Approximate values from a learned model for possibly hypothetical materials.

ML-DFT (r2SCAN) predicts that Al5Ru6W(001) [Cmmm, orthorhombic] has an E_vac − EF of 4.35 eV.

ML-DFT (r2SCAN) predicts that the (001) surface of Ti2Mg [I4/mmm] has an E_vac − EF of 3.44 eV.

ML-DFT (r2SCAN) predicts that the (20-21) surface of MgPt3Cu2 [P6/mmm] has an E_vac − EF of 4.76 eV.

ML-DFT (r2SCAN) predicts that InLa3B(110) [Pm-3m, cubic] has an E_vac − EF of 2.34 eV.

ML-r2SCAN+rVV10 gives the (110) surface of Au6InAl2 [I4/mmm] an E_vac − EF of 4.75 eV.

ML-DFT (r2SCAN) gives GaTi2(101) [I4/mcm, tetragonal] an E_vac − EF of 3.83 eV.

ML-r2SCAN+rVV10 predicts that the (100) surface of Mn5N2 [C2/c] has an E_vac − EF of 3.85 eV.

ML-DFT (r2SCAN) predicts that TmMn2S5(001) [Pmma, orthorhombic] has an E_vac − EF of 5.72 eV.

ML-DFT (r2SCAN) gives BiPtS(100) [I-4m2, tetragonal] an E_vac − EF of 4.49 eV.

ML-DFT (r2SCAN) predicts that AuCu2Th2(111) [P4/mbm, tetragonal] has an E_vac − EF of 3.32 eV.

ML-DFT (r2SCAN) predicts that the (111) surface of TiZnGe2 [Pbam] has an E_vac − EF of 4.35 eV.

ML-DFT (r2SCAN) predicts that Co3Ge2Si(010) [P1, triclinic] has an E_vac − EF of 4.77 eV.

ML-r2SCAN+rVV10 predicts that In3IrSc4(112) [P4/mmm, tetragonal] has an E_vac − EF of 3.90 eV.

ML-r2SCAN+rVV10 predicts that the (012) surface of U4Bi3Ba [Pmmn] has an E_vac − EF of 3.38 eV.

ML-DFT-PBEsol predicts that the (110) surface of Zr2ReZn [Fm-3m] has an E_vac − EF of 4.19 eV.

ML-r2SCAN+rVV10 gives ordered Sc3In0.5Al1.5(10-1) [P21/m, monoclinic] an E_vac − EF of 3.63 eV.

ML-DFT (r2SCAN) predicts that Pt4Co3Sb(102) [P4/mmm, tetragonal] has an E_vac − EF of 4.80 eV.

ML-DFT (r2SCAN) predicts that the (0001) surface of Li4Cu5Sb3 [P-31m] has an E_vac − EF of 2.87 eV.

ML-DFT (LDA) predicts that AgSc4P(110) [F-43m, cubic] has an E_vac − EF of 3.47 eV.

ML-DFT (r2SCAN) gives Bi4SbS2(130) [Cmcm, orthorhombic] an E_vac − EF of 4.02 eV.

ML-DFT (r2SCAN) gives Ho3Nb5(112) [I4/mcm, tetragonal] an E_vac − EF of 3.15 eV.

ML-DFT (r2SCAN) predicts that Ir4Ca5(103) [I4/mmm, tetragonal] has an E_vac − EF of 2.76 eV.

ML-DFT (r2SCAN) predicts that Sc3CP(111) [Cmcm, orthorhombic] has an E_vac − EF of 3.26 eV.

ML-DFT (r2SCAN) predicts that the (20-21) surface of BaIr3Zn2 [P6/mmm] has an E_vac − EF of 3.57 eV.